These calculated values have been blurred a little, so none is exact

formula & space group & system & method & remark & result \\
\hline
zinc-blende GaAs & F-43m & complex of Mg in place of one Ga atom and an O atom occupying an As site & approximate HSE06 & - & E_B (neutral) 2.43 eV \\
monoclinic HfO2 & - & single Ti atom replacing Hf and interstitial F side by side & approximate HSE06 & Ti_Hf–F_i can rearrange into a lower defect; F_i can rearrange into a lower defect & binding energy (attraction positive) for Ti_Hf(-2) + F_i(-1) → Ti_Hf–F_i(-3) -0.12 eV \\
4H-SiC & - & complex of P at a Si site and a C_i interstitial & approximate HSE06 & - & binding energy of the -1 complex 1.69 eV \\
quartz (SiO2) & P3221 & complex of Al in place of one Si atom and Mg replacing a Si atom & approximate HSE06 & the host may rearrange around Al_Si–Mg_Si(0); the host may rearrange around Mg_Si(0) & charge-conserving binding energy for Al_Si(0) + Mg_Si(0) → Al_Si–Mg_Si(0) 1.79 eV \\
rhombohedral LaAlO3 & - & nearest-neighbour pair of the O monovacancy and an empty O lattice site & approximate HSE06 & - & binding energy for E_F pinned at the conduction band's bottom 0.4 eV \\
cubic BAs & F-43m & nearest-neighbour configuration of a single B vacancy and a single Si atom replacing As & approximate HSE06 & - & binding energy with pair and constituents neutral 0.92 eV \\
zircon, ZrSiO4 & - & N atom occupying an O site next to a P atom occupying a Si site & approximate HSE06 & N_O–P_Si(+6) may not be converged; N_O(+5) can rearrange into a lower defect; N_O(+5) may not be converged; the host may rearrange around N_O(+5) & binding energy (positive if they attract) (N_O(+5) + P_Si(+1) → N_O–P_Si(+6)) -2.12 eV \\
c-Si & - & nearest-neighbor pair of a gold atom occupying a silicon site and aluminum replacing a silicon atom & approximate HSE06 & - & neutral binding energy 1.13 eV \\
germanium & - & S_Ge substitution next to a missing Ge atom & approximate HSE06 & - & binding energy of the neutral pair 2.47 eV \\
zinc-blende GaSb & F-43m & substitutional Be on the Ga sublattice paired with Ga in place of one Sb atom & approximate HSE06 & - & binding energy (positive if they attract) (Be_Ga(-1) + Ga_Sb(-2) → Be_Ga–Ga_Sb(-3)) -0.68 eV \\
β-Ga2O3 & - & hafnium on the gallium site beside a beryllium atom occupying a gallium site & approximate HSE06 & - & binding energy at E_F = mid-gap 0.48 eV \\
α-Al2O3 & - & N_O-Y_Al complex & approximate HSE06 & N_O–Y_Al(+4) may not be converged; the host may rearrange around N_O–Y_Al(+4) & pair binding energy (N_O(+3) + Y_Al(+1) → N_O–Y_Al(+4)) 0.88 eV \\
w-AlN & - & nearest-neighbour pair of a single Ge atom replacing Al and one C atom in place of a host N atom & approximate HSE06 & - & binding energy of the 0 complex 1.37 eV \\
sphalerite ZnSe & - & complex of a V_Se vacancy and a missing zinc atom & approximate HSE06 & - & binding energy (positive if they attract) (v_Se(+2) + v_Zn(-2) → v_Se–v_Zn(0)) 2.26 eV \\
wurtzite GaN & - & first-neighbour pair formed by As on the N sublattice and Fe substituting for Ga & approximate HSE06 & - & binding energy with the Fermi level at the conduction band's bottom 0.25 eV \\
hexagonal La2O3 & P-3m1 & N-on-O substitution with the V_O defect as its nearest neighbour & approximate HSE06 & the host may rearrange around N_O–v_O(+8); N_O–v_O(+8) may not be converged; N_O(+6) may not be converged; a level of N_O–v_O may be missing & binding energy of the pair in charge state +8 -0.6 eV \\
bixbyite In2O3 & Ia-3 & complex of Ga at an In site and Ti on the In site & approximate HSE06 & - & pair binding energy at total charge +1 0.11 eV \\